These calculated values have been blurred a little, so none is exact

alpha-Al2O3 (R-3c), C on O's site next to Mg on Al's site / approximate HSE / transition level above valence band (-1/-2): 5.04 eV
monoclinic HfO2 (P21/c), In on Hf's site next to Sr on Hf's site / approximate HSE (remark: the host may rearrange around In_Hf–Sr_Hf(-1)) / transition level above valence band (-1/-3): 2.44 eV
diamond (C), H–Mg defect pair (H_i–Mg_C) / approximate HSE / binding energy (positive if they attract) (Mg_C(0) + H_i(0) → Mg_C–H_i(0)): 3.94 eV
Si2N2O (Cmc21), Al–Al defect pair (Al_Si–Al_Si) / approximate HSE / binding energy (positive if they attract) (Al_Si(0) + Al_Si(+1) → Al_Si–Al_Si(+1)): 0.08 eV
ordered Hf0.5Zr0.5O2 (Pc), Sc–N defect pair (Sc_Hf–N_O), ordered alloy / approximate HSE (remark: the host may rearrange around N_O–Sc_Hf(+4); the host may rearrange around N_O(+5); N_O(+5) may not be converged) / binding energy (positive if they attract) (N_O(+5) + Sc_Hf(-1) → N_O–Sc_Hf(+4)): 1.66 eV
monoclinic ZrO2, Sr–Al defect pair (Sr_Zr–Al_Zr) / approximate HSE (remark: the host may rearrange around Al_Zr–Sr_Zr(0); the host may rearrange around Sr_Zr(0)) / binding energy (positive if they attract) (Al_Zr(0) + Sr_Zr(0) → Al_Zr–Sr_Zr(0)): 1.34 eV
GaN, N–P defect pair (N_i–P_N) / approximate HSE / binding energy (positive if they attract) (P_N(0) + N_i(+1) → P_N–N_i(+1)): 0.35 eV
BAs (F-43m), Cr migration by the interstitial mechanism, zinc-blende, charge +1, unpaired electrons: 5 / approximate r²SCAN / migration barrier (in all three dimensions): 1.31 eV
4H-SiC (P63mc), Al on Si's site next to Si on C's site / approximate HSE (remark: Al_Si–Si_C(+4) may not be converged) / transition level above valence band (+4/+1): -0.38 eV
InGaAs2 (P-4m2), S migration by the vacancy mechanism, ordered zinc-blende, on As's site, paired with a vacancy of As, charge +2 / approximate HSE (remark: The search reached its limit of time before it had tried every likely hop, so a lower path is likelier than usual; The guest and the vacancy have formal charges of one sign, so they may repel, and be kept together only by the definition) / migration barrier (along [0 1 0]): 1.9 eV
orthorhombic YF3, Si_i diffusion, neutral / approximate HSE / migration barrier (along [0 1 0]): 0.58 eV
zinc-blende Si0.5Ge0.5 (F-43m), H–Sn defect pair (H_i–Sn_Ge), ordered alloy / approximate HSE (remark: Sn_Ge–H_i(+1) can rearrange into a lower defect; Sn_Ge(0) can rearrange into a lower defect) / binding energy (positive if they attract) (Sn_Ge(0) + H_i(+1) → Sn_Ge–H_i(+1)): 0.29 eV
BN (F-43m), Si on B's site next to a vacancy of N / approximate HSE (remark: v_N can rearrange into a lower defect) / binding energy (positive if they attract) (Fermi level at the conduction band's bottom): 7.32 eV
GeO2 (P42/mnm), Cr migration by the interstitial mechanism, rutile, charge +3, unpaired electrons: 3 / approximate HSE / migration barrier (along [1 0 0]): 1.16 eV
Si, Zn–Zn defect pair (Zn_Si–Zn_Si) / approximate HSE / binding energy (positive if they attract) (Zn_Si(0) + Zn_Si(+1) → Zn_Si–Zn_Si(+1)): 1.66 eV
monoclinic Ga2O3, vacancy–Mg defect pair (v_Ga–Mg_Ga) / approximate HSE (remark: Mg_Ga–v_Ga(+2) can rearrange into a lower defect; the host may rearrange around Mg_Ga–v_Ga(+2); Mg_Ga–v_Ga can rearrange into a lower defect; v_Ga(+1) can rearrange into a lower defect; the host may rearrange around v_Ga(+1); v_Ga can rearrange into a lower defect) / binding energy (positive if they attract) (Mg_Ga(+1) + v_Ga(+1) → Mg_Ga–v_Ga(+2)): 0.61 eV
cubic Sc2O3 (Ia-3), F on O's site next to Zr on Sc's site / approximate HSE / transition level above valence band (+1/0): 4.53 eV
rhombohedral LaAlO3 (R-3c), N–N defect pair (N_O–N_O) / approximate HSE / binding energy (positive if they attract) (N_O(0) + N_O(+1) → N_O–N_O(+1)): 2.32 eV
A-La2O3, O–Zr defect pair (O_i–Zr_La) / approximate HSE (remark: the host may rearrange around O_i(+2)) / binding energy (positive if they attract) (Fermi level at the host's own trapped hole's level): -0.34 eV
wurtzite ZnO (P63mc), Cl on O's site next to Mg on Zn's site / approximate HSE / binding energy (positive if they attract) (Cl_O(+1) + Mg_Zn(0) → Cl_O–Mg_Zn(+1)): -0.3 eV
MgO, F–B defect pair (F_O–B_Mg) / approximate HSE (remark: B_Mg–F_O can rearrange into a lower defect) / transition level above valence band (+1/0): 5.12 eV
bcc Ta, C_i diffusion / approximate r²SCAN / migration barrier (in all three dimensions): 1.7 eV
wurtzite BeO (P63mc), vacancy–vacancy defect pair (v_Be–v_Be) / approximate HSE (remark: v_Be–v_Be can rearrange into a lower defect) / binding energy (positive if they attract) (v_Be(-1) + v_Be(0) → v_Be–v_Be(-1)): 0.53 eV
Ir (Fm-3m), Ru migration by the vacancy mechanism, fcc, on Ir's site, paired with a vacancy of Ir / approximate r²SCAN / migration barrier (in all three dimensions): 2.7 eV
α-quartz SiO2 (P3221), B on Si's site next to Ge on Si's site / approximate HSE / binding energy (positive if they attract) (B_Si(0) + Ge_Si(0) → B_Si–Ge_Si(0)): 0.13 eV
hafnon (HfSiO4), P–P defect pair (P_Si–P_Si) / approximate HSE (remark: some electrons of P_Si–P_Si(-4) may be the host's own; P_Si–P_Si(-4) may not be converged) / transition level above valence band (-2/-4): 6.22 eV
SrTiO3 (I4/mcm), Hf migration by the interstitial mechanism, tetragonal, charge +4 / approximate HSE / migration barrier (in all three dimensions): 2.77 eV
Ni (Fm-3m), Mg migration by the vacancy mechanism, fcc, on Ni's site, paired with a vacancy of Ni / approximate r²SCAN / migration barrier (in all three dimensions): 0.95 eV
GaP, Te–Si defect pair (Te_P–Si_Ga) / approximate HSE / binding energy (positive if they attract) (between neutral defects): 1.33 eV
hcp Ti, migration of the Ga_Ti–v_Ti pair / approximate r²SCAN / migration barrier (within the (0 0 1) plane): 0.95 eV
anatase TiO2 (I41/amd), Mg on Ti's site next to Y on Ti's site / approximate HSE / binding energy (positive if they attract) (Fermi level at the conduction band's bottom): -0.41 eV
Ge, In–In defect pair (In_Ge–In_Ge) / approximate HSE / binding energy (positive if they attract) (In_Ge(-1) + In_Ge(-1) + 2 h⁺ → In_Ge–In_Ge(0)): 0.31 eV